Neural-network predictions for materials that may not exist

| Crystal | Space group | Theory | Bulk modulus B [GPa] |
|---|---|---|---|
| Al5IrMn4 | P4/mmm | ML-r2SCAN | 101 |